# Approximate values from a learned model for possibly hypothetical materials (not calculations)

Crystal & Functional & Schottky barrier Φ_n [eV] \\
\hline
KBr(110) covered by Pt₃Sn(111) & ML-r2SCAN+rVV10 with HSE06 band edges & 2.9 \\
Li₂SiO₃(100) covered by Cr(110) & ML-r2SCAN+rVV10 with HSE06 band edges & 2.5 \\
ThO₂(111) covered by Pt(111) & ML-r2SCAN+rVV10 with HSE06 band edges & 3.3 \\
MgO(001) covered by Cu(111) & ML-r2SCAN+rVV10 with HSE06 band edges & 3.7 \\
Al(111) on Hf-ended SrHfO3(101) (orthorhombic perovskite structure) & ML-r2SCAN+rVV10 with HSE06 band edges & 1.9 \\
BeO(101̄0) covered by NiAl(110) & ML-r2SCAN+rVV10 with HSE06 band edges & 5.1 \\
MgO(110) covered by Cr(110) & ML-r2SCAN+rVV10 with HSE06 band edges & 2.5 \\
Y₂O₃(110) covered by Tl(0001) & ML-r2SCAN+rVV10 with HSE06 band edges & 2.3 \\
SrMoO₄(112) covered by W(110) & ML-r2SCAN+rVV10 with HSE06 band edges & 0.8 \\
β-gallia-type Ga₂O₃(100) covered by Co(0001) & ML-r2SCAN+rVV10 with HSE06 band edges & 0.5 \\
TiO2-ended SrTiO₃(001) covered by Au(001) & ML-r2SCAN+rVV10 with HSE06 band edges & 0.7 \\
Li₃PO₄(010) covered by Zn(0001) & ML-r2SCAN+rVV10 with HSE06 band edges & 4.3 \\
MgAl₂O₄(001) covered by CuZn(110) & ML-r2SCAN+rVV10 with HSE06 band edges & 3.5 \\
SrO(001) covered by Al₃Sc(111) & ML-r2SCAN+rVV10 with HSE06 band edges & 1.4 \\
BaWO₄(101) covered by Tl(0001) & ML-r2SCAN+rVV10 with HSE06 band edges & 2.4 \\
NaTaO₃(120) covered by CuZn(110) & ML-r2SCAN+rVV10 with HSE06 band edges & 0.1 \\
Zr(0001) on In2O3(0001) (corundum structure) & ML-r2SCAN+rVV10 with HSE06 band edges & -0.7 \\
Os(0001) on NaTaO3(001) (orthorhombic perovskite structure) & ML-r2SCAN+rVV10 with HSE06 band edges & 0.6 \\
Al(001) on Sc2Si2O7(111) (thortveitite structure) & ML-r2SCAN+rVV10 with HSE06 band edges & 1.6 \\
LiTaO₃(112̄0) covered by Pd(001) & ML-r2SCAN+rVV10 with HSE06 band edges & 1.9 \\
Ti(0001) on SnO2(100) (rutile structure) & ML-r2SCAN+rVV10 with HSE06 band edges & -0.3 \\
ZnF₂(110) covered by Mg(0001) & ML-r2SCAN+rVV10 with HSE06 band edges & 0.6 \\
BaSO₄(001) covered by In(101) & ML-r2SCAN+rVV10 with HSE06 band edges & 3.7 \\
NiAl(110) on NaF(110) (rock salt structure) & ML-r2SCAN+rVV10 with HSE06 band edges & 2.5 \\
Tl(0001) on SrMoO4(001) (scheelite structure) & ML-r2SCAN+rVV10 with HSE06 band edges & 0.7 \\
YOF(0001) covered by Co(0001) & ML-r2SCAN+rVV10 with HSE06 band edges & 3.1 \\
Co(0001) on HfO2(111) (baddeleyite structure) & ML-r2SCAN+rVV10 with HSE06 band edges & 1.9 \\
La₂O₃(0001) covered by Zr(0001) & ML-r2SCAN+rVV10 with HSE06 band edges & 1.0 \\
polar orthorhombic hafnia-type HfO₂(210) covered by Co(0001) & ML-r2SCAN+rVV10 with HSE06 band edges & 2.7 \\
CuZn(110) on AlF3(01−12) (rhombohedral trifluoride structure) & ML-r2SCAN+rVV10 with HSE06 band edges & 1.9 \\
Zr-ended SrZrO₃(101) covered by Zn(0001) & ML-r2SCAN+rVV10 with HSE06 band edges & 1.9 \\
Sr-ended SrHfO₃(101) covered by Re(0001) & ML-r2SCAN+rVV10 with HSE06 band edges & 2.3 \\